Estimates, from a fitted model

compound | ML-estimated high-frequency dielectric constant
Mg$_2$Al$_{12}$Sr$_2$O$_{22}$ | 2.60
HgNd$_2$AsO$_6$ | 4.17
Ca2Mg2Fe12O22 | 5.3
InBN$_2$ | 5.4
Sr$_{0.4}$Ca$_{0.6}$Y$_2$O$_4$ | 3.83
MnWCl6 (R-3) | 3.95
SnCd$_2$F$_6$ | 2.74
SrBaF$_4$ | 2.10
Sr$_2$Mg$_2$As$_2$O | 7.0
NaTa$_5$O$_{13}$ (#57) | 4.64
KFeMo$_2$O$_8$ | 3.72
NbNaSiO$_5$ | 3.60
Cr$_2$MgTe$_4$ | 9.9
Cs2CoBF7 | 1.97
BeYb$_2$Cl$_8$ | 2.91
CoAg$_2$Se$_2$ | 11.7